Predictions of a model fitted to DFT for possibly hypothetical materials (not simulated directly)

Calculations on K₂Ti(BrO₃)₆ (#148) with ML-DFT (r2SCAN) yield a vibrational Helmholtz energy A_vib at 298 K of 28 meV/atom.
Calculations on CaCoGa₆ (#123) with ML-DFT (r2SCAN) yield a vibrational Helmholtz energy A_vib at 298 K of -27 meV/atom.
With ML-DFT (r2SCAN), we obtain for Mn2Ni2SnSb (I-42d) a vibrational Helmholtz energy A_vib at 298 K of -18 meV/atom.
Calculations on Mg₃Ti₃Bi₄Sb₆Ir₂ (#122) with ML-DFT (r2SCAN) yield a vibrational Helmholtz energy A_vib at 298 K of -36 meV/atom.
Calculations on Rb₈AuIn₁₁ (#167) with ML-DFT (r2SCAN) yield a vibrational Helmholtz energy A_vib at 298 K of -92 meV/atom.
Calculations on ordered Zn₀.₆Mg₀.₄ (#62) with ML-DFT (r2SCAN) yield a vibrational Helmholtz energy A_vib at 298 K of -28 meV/atom.
Calculations on Lu₂OSeF₂ (#38) with ML-DFT (r2SCAN) yield a vibrational Helmholtz energy A_vib at 298 K of 2 meV/atom.
With ML-DFT (r2SCAN), we obtain for Be₂GeO₄ (#82) a vibrational Helmholtz energy A_vib at 298 K of 88 meV/atom.
Calculations on Ta3Ti9AsC10 (C222) with ML-DFT (r2SCAN) yield a vibrational Helmholtz energy A_vib at 298 K of 53 meV/atom.
With ML-r2SCAN+rVV10, we obtain for C₂₆H₃₈N₄NiO₄ (#1) a vibrational Helmholtz energy A_vib at 298 K of 191 meV/atom.
Calculations on AgHg₂GaTe₄ (#121) with ML-r2SCAN+rVV10 yield a vibrational Helmholtz energy A_vib at 298 K of -75 meV/atom.
With ML-DFT (r2SCAN), we obtain for μ-phase Ta₆Ni₇ a vibrational Helmholtz energy A_vib at 298 K of -18 meV/atom.
With ML-DFT (r2SCAN), we obtain for HfW₂O₈ (#15) a vibrational Helmholtz energy A_vib at 298 K of 45 meV/atom.
With ML-r2SCAN+rVV10, we obtain for HgS (#181) a vibrational Helmholtz energy A_vib at 298 K of -48 meV/atom.
With ML-DFT (r2SCAN), we obtain for BaZnBe₂(InO₃)₂F₂ (#147) a vibrational Helmholtz energy A_vib at 298 K of 40 meV/atom.
Calculations on LaAgSnTe₃ (#11) with ML-r2SCAN+rVV10 yield a vibrational Helmholtz energy A_vib at 298 K of -72 meV/atom.
Calculations on Pr₃Sc₁₀Zn₂Pd₁₅ (#127) with ML-DFT (r2SCAN) yield a vibrational Helmholtz energy A_vib at 298 K of -43 meV/atom.
With ML-DFT (r2SCAN), we obtain for RuAu₂ (#70) a vibrational Helmholtz energy A_vib at 298 K of -51 meV/atom.
With ML-DFT (r2SCAN), we obtain for TiPdC (P4/mmm) a vibrational Helmholtz energy A_vib at 298 K of 26 meV/atom.
Calculations on TlMnF₄ (#92) with ML-r2SCAN+U yield a vibrational Helmholtz energy A_vib at 298 K of -11 meV/atom.
With ML-DFT (r2SCAN), we obtain for Tl2PbCu(SrO2)6 (Fmmm) a vibrational Helmholtz energy A_vib at 298 K of 5 meV/atom.
Calculations on ZnGa₂Se₄ (#82) with ML-r2SCAN+rVV10 yield a vibrational Helmholtz energy A_vib at 298 K of -27 meV/atom.
With ML-r2SCAN+rVV10, we obtain for Y2S3 (Fddd) a vibrational Helmholtz energy A_vib at 298 K of -7 meV/atom.
Calculations on V₂Fe₃Zn₂ (#160) with ML-DFT (r2SCAN) yield a vibrational Helmholtz energy A_vib at 298 K of -6 meV/atom.
Calculations on Lu₂Ti₂O₇ (#227) with ML-DFT (r2SCAN) yield a vibrational Helmholtz energy A_vib at 298 K of 30 meV/atom.
With ML-DFT (r2SCAN), we obtain for TaCoBi (#216) a vibrational Helmholtz energy A_vib at 298 K of -38 meV/atom.
With ML-DFT (r2SCAN), we obtain for Zn₂InCr₃Te₈ (#166) a vibrational Helmholtz energy A_vib at 298 K of -41 meV/atom.
Calculations on SrGeOSe₂ (#19) with ML-DFT (r2SCAN) yield a vibrational Helmholtz energy A_vib at 298 K of -18 meV/atom.
With ML-r2SCAN+rVV10, we obtain for Sb₂Te₃ (#14) a vibrational Helmholtz energy A_vib at 298 K of -71 meV/atom.
With ML-DFT (r2SCAN), we obtain for Zn₄NF₅ (#12) a vibrational Helmholtz energy A_vib at 298 K of 8 meV/atom.
Calculations on Ba3LiSc2Be4P7 (Imm2) with ML-r2SCAN+rVV10 yield a vibrational Helmholtz energy A_vib at 298 K of 11 meV/atom.
Calculations on scheelite HoAsO₄ with ML-DFT (r2SCAN) yield a vibrational Helmholtz energy A_vib at 298 K of 50 meV/atom.